Estimated by a model fitted to DFT

Q: What does surrogate r2SCAN+rVV10 give for hexagonal Co (101̄1)/HoTe (100)?
A: The work of separation (WoS) is 2.13 J/m^2.

Task: estimate the surrogate r2SCAN+rVV10 result for Pnma Pd3B(001) on R-3c Ti2O3(01-12).
Answer: work of separation (WoS) 1.93 J/m^2

Q: What does surrogate r2SCAN+rVV10 give for NdNbO₄ (221̄)/Sm₂O₂S (0001)?
A: The work of separation (WoS) is 1.87 J/m^2.

Q: What does surrogate r2SCAN+rVV10 give for Pmmn RuB2(100) on P-3m1 CaMg2Sb2(0001) (remark: this method failed a lab check: work of separation)?
A: The work of separation (WoS) is 1.7 J/m^2.

Q: What does surrogate r2SCAN+rVV10 give for Im-3m Li(110) on P2/c GdTaO4(010) (remark: this method failed a lab check: work of separation)?
A: The work of separation (WoS) is 1.45 J/m^2.

Task: estimate the surrogate r2SCAN+rVV10 result for 4H SiC(0001)B on P-3m1 CaO2H2(0001).
Answer: work of separation (WoS) 3.98 J/m^2

Task: estimate the surrogate r2SCAN+rVV10 result for P63/mmc K3Sb(0001) on P-3m1 MgO2H2(0001).
Answer: work of separation (WoS) 0.43 J/m^2

Q: What does surrogate r2SCAN+rVV10 give for Pmn21 AgCu2PS4(010) on Cmc21 K2Se3(110)?
A: The work of separation (WoS) is 0.51 J/m^2.

Q: What does surrogate r2SCAN+rVV10 give for ZrB₂ (101̄1)/BeAl₂O₄ (010) (remark: this method failed a lab check: work of separation)?
A: The work of separation (WoS) is 1.58 J/m^2.

Q: What does surrogate r2SCAN+rVV10 give for Au (001) on anatase-type TiO₂ (001) (remark: this method failed a lab check: a work of adhesion's change between two substrates)?
A: The interfacial cleavage energy is 0.81 J/m^2.

Task: estimate the surrogate r2SCAN+rVV10 result for Ti₅Al₂C₃ (0001)/Sr₂ZnN₂ (001) (remark: this method failed a lab check: work of separation).
Answer: work of separation (WoS) 2.26 J/m^2

Task: estimate the surrogate r2SCAN+rVV10 result for Ni₅Ge₃ (100)/ThP (100).
Answer: work of separation (WoS) 2.63 J/m^2

Q: What does surrogate r2SCAN+rVV10 give for LiPb (011̄2)/Pd₃Sn (111)?
A: The work of separation (WoS) is 1.73 J/m^2.

Q: What does surrogate r2SCAN+rVV10 give for Ti₃Al (101̄0)/KAuO₂ (010) (remark: this method failed a lab check: work of separation)?
A: The work of separation (WoS) is 0.45 J/m^2.

Q: What does surrogate r2SCAN+rVV10 give for P63/mmc Sc2O2S(0001) on R-3c RhF3(0001)?
A: The work of separation (WoS) is 1.51 J/m^2.

Q: What does surrogate r2SCAN+rVV10 give for Ti (0001)/SrAs (101̄0) (remark: this method failed a lab check: work of separation)?
A: The work of separation (WoS) is 2.28 J/m^2.